Learned estimates of DFT results

Calculations on AgAsSeO<sub>6</sub> (No. 149) with ML-HSE06 yield a predicted E<sub>gap</sub> of 2.03 eV.
Calculations on Pd(001) on NaTaO3(010) (orthorhombic perovskite structure) with ML-r²SCAN+rVV10 with HSE06 band edges yield an E<sub>c</sub> − E<sub>F</sub> at the interface of 0.94 eV.
With an ML model of a dielectric-dependent hybrid + SOC, we obtain for the β-(Al<sub>x</sub>Ga<sub>1−x</sub>)<sub>2</sub>O<sub>3</sub> (x = 0.75)/β-(Al<sub>x</sub>Ga<sub>1−x</sub>)<sub>2</sub>O<sub>3</sub> (x = 0.625) heterojunction (substrate: β-Al<sub>1.25</sub>In<sub>0.25</sub>Ga<sub>0.5</sub>O<sub>3</sub>(010)) (remark: this method failed a lab check) a conduction band offset (β-Al<sub>1.25</sub>Ga<sub>0.75</sub>O<sub>3</sub> relative to β-Al<sub>1.5</sub>Ga<sub>0.5</sub>O<sub>3</sub>) of -0.18 eV.
With ML-r2SCAN, we obtain for the (101) surface of USn (I41/amd) an electron work function of 3.60 eV.
With ML-r2SCAN, we obtain for Zn<sub>2</sub>Ag<sub>2</sub>Y (No. 129) a shear modulus μ of 15.3 GPa.
Calculations on Sr<sub>2</sub>IBrF<sub>2</sub> (No. 99) with ML-r²SCAN+rVV10 yield a compression modulus of 36.8 GPa.
Calculations on ordered Sc<sub>2</sub>Se<sub>1.8</sub>S<sub>1.2</sub> (No. 167) with ML-r2SCAN yield a compression modulus of 60 GPa.
Calculations on the crystalline HfTiC<sub>2</sub>–a-Al<sub>2</sub>O<sub>3</sub> interface, with 7 O/nm² at the interface with ML-r2SCAN (remark: a learned potential made the glass; this method failed a lab check) yield an effective work function of 4.19 eV.